Machine-learning estimates, not calculations

Q: What does ML-hybrid DFT (HSE06) give for a Se–Ni defect pair (Se_O–Ni_i) in baddeleyite (zirconia)?
A: The pairing energy for E_F = E_v + E_g/2 (energy cost of separating the pair) is 0.42 eV.

Q: What does ML-hybrid DFT (HSE06) give for a S–Sn defect pair (S_O–Sn_Al) in α-alumina (space group R-3c, #167)?
A: The pairing energy for S_O[2+] + Sn_Al[+] -> (S_O-Sn_Al)[3+] (energy cost of separating the pair) is -0.57 eV.

Q: What does ML-predicted hybrid DFT (HSE06) give for a Be–F defect pair (Be_i–F_i) in alpha-quartz silica?
A: The pairing energy for neutral defects (energy cost of separating the pair) is 3.86 eV.

Task: estimate the ML-hybrid DFT (HSE06) result for Be on C's site next to In on C's site in C (space group Fd-3m).
Answer: pairing energy for Be_C[-] + In_C[0] -> (Be_C-In_C)[-] (energy cost of separating the pair) 4.84 eV